Approximate values from a learned model for possibly hypothetical materials:

Crystal & Space group & Functional & Resistivity at 300 K [μΩ cm] \\
\hline
SrIr2 & Fd-3m & ML-DFT-r2SCAN & 118 \\
CoNi & Pmma & ML-DFT-PBEsol & 2.10 \\
Fe1 Nb1 Ni3 V1 & No. 129 & ML-DFT-r2SCAN & 28.4 \\
Hf1 In1 & No. 63 & ML-PBEsol+SOC & 36.9 \\
Re3 Si1 Sn2 Ti3 & No. 189 & ML-DFT-r2SCAN & 91 \\
NaNb2AlC7 & P63/mmc & ML-DFT-r2SCAN & 28.7 \\
La6 Si1 Sn2 & No. 38 & ML-DFT-r2SCAN & 212 \\
Pt9 Rh1 U3 Zn6 & No. 194 & ML-DFT-r2SCAN & 62 \\
Ru1 Sc1 Si1 & No. 129 & ML-DFT-r2SCAN & 41.2 \\
Ga3 S1 & No. 166 & ML-DFT-r2SCAN & 21.4 \\
B1 Hf6 Sn2 & No. 189 & ML-DFT-r2SCAN & 35.6 \\
As6 Er4 Fe5 Pd1 Rh7 & No. 187 & ML-DFT-r2SCAN & 114 \\